{"compound": "Ac-Th-Bi compound Ac3ThBi4", "space_group": "I4/mmm, tetragonal", "method": "ML-DFT-r2SCAN", "bulk elastic modulus [GPa]": 52}
{"compound": "amorphous SiO2/HfO2 with a mixed-oxide dipole layer (75% Sr, 25% Mg)", "method": "ML-DFT-r2SCAN", "remark": "a learned potential made the glass; this method failed a lab check; the HfO2 is largely crystalline", "threshold voltage shift [V]": -1.01}